These notes report only estimates from a machine-learned model of what the named methods would give, not calculations or measurements. Some random noise has been added.

We report the surrogate r2SCAN meta-GGA film-substrate work of separation (including relaxation, with the impurity remaining on the surface where it is more stable) for the Cr(110)/anti-CdI2-type Ta₂C(011̄1) interface after the addition of 9.2 atoms/nm² of S (remark: not checked against measurements) as about 1.51 J/m^2.
For the In(101)/ZrO₂(210) (polar orthorhombic hafnia type) boundary decorated with 1.1e15 atoms/cm² of B (remark: not checked against measurements), we find the surrogate r2SCAN meta-GGA relaxed work of separation (cost per unit area of detaching the film, with the impurity on the more favourable face) to be 0.48 J/m^2.
What does surrogate r²SCAN+rVV10 give for the relaxed work of adhesion of the Ni(001)/SrO-terminated cubic perovskite-type SrTiO₃(001) interface after the addition of 10.5 atoms/nm² of S (remark: this method failed a lab check: a work of adhesion's change between two substrates)? 0.8 J/m^2.
The surrogate r2SCAN meta-GGA data give the interfacial work of separation (both surfaces relaxed, impurity retained by the one that binds it more strongly) for V-terminated cubic perovskite-type SrVO₃(001) covered first with C impurities at 4.8e14 cm⁻² and then with Cd(0001) (remark: not checked against measurements) as about 0.23 J/m^2.
